cubic TaHf3 (Fm-3m, No. 225), (211) face by ML-DFT (r2SCAN) -> work function 3.66 eV